{"compound": "ordered GeSb₀.₂₅As₁.₇₅", "space_group": "No. 26", "system": "vacancy-mediated Sb self-diffusion, ion charge: 3, path: the easiest", "method": "ML-r2SCAN+rVV10 on a learned potential's paths", "diffusion barrier [eV]": 1.11}
{"compound": "Rb₂InAlTe₄", "space_group": "No. 82", "system": "Rb monovacancy", "method": "ML-r2SCAN+rVV10 with HSE06 band edges", "remark": "further charges may be stable", "(-1/0) acceptor level above the valence band [eV]": 0.33}
{"compound": "Y₂Mn₆Co₆P₇", "space_group": "No. 174", "method": "ML-r²SCAN", "Drude plasma energy ħΩ_p [eV]": 1.31}
{"compound": "FeHfZrS₅", "space_group": "No. 7", "system": "neutral S monovacancy, S-rich", "method": "ML-r2SCAN+rVV10", "formation energy [eV]": 3.03}
{"compound": "K₃Hf₂ZnGe₅", "space_group": "No. 187", "system": "(202̄1)-oriented surface", "method": "ML-r²SCAN", "electron work function [eV]": 3.01}
{"compound": "SiF4", "space_group": "C2/c", "method": "ML-r²SCAN", "static dielectric constant": 3.62}
{"compound": "PtTe contact to AlGaN₂(0001̄)", "method": "ML-r²SCAN", "interfacial energy per unit area (γ_int) [J m-2]": 1.77}
{"compound": "PtCu2Au8", "space_group": "C2/m", "method": "ML-r²SCAN", "ΔE_f [eV/atom]": -0.01}
{"compound": "LaTi₈O₇", "space_group": "No. 65", "system": "vacancy-mediated O self-diffusion, path: the easiest", "method": "ML-r2SCAN on a learned potential's paths", "diffusion barrier [eV]": 2.05}
{"compound": "Nb2Ir2InBi", "space_group": "I-42d", "method": "ML-r²SCAN", "average electron effective mass [m_e]": 0.34}
{"compound": "Sr₃Pd₄As₄", "space_group": "No. 47", "method": "ML-r2SCAN+rVV10", "ΔE_f [eV/atom]": -0.98}
{"compound": "Te-Bi-S glass (33 at.% Bi and 31 at.% S, balance Te)", "method": "ML-r2SCAN+rVV10", "remark": "a learned potential made the glass", "energy of formation [eV/atom]": -0.16}
{"compound": "ordered In₀.₂Al₀.₈Sb", "space_group": "No. 82", "system": "In–Al antisite pair, charge: 0", "method": "ML-r²SCAN", "total energy change on exchanging the positions of two nearby atoms [eV]": 0.02}
{"compound": "Nd₃ZnN", "space_group": "No. 221", "system": "(110)-oriented surface", "method": "ML-PBEsol", "electron work function [eV]": 2.42}
{"compound": "Al₄Si₄O₁₃", "space_group": "No. 2", "method": "ML-HSE06", "predicted bandgap [eV]": 5.46}
{"compound": "Y5As2O10Cl", "space_group": "P63mc", "method": "ML-r²SCAN", "remark": "without LO-TO splitting", "highest phonon wavenumber at q = 0 (without LO–TO splitting) [cm-1]": 787}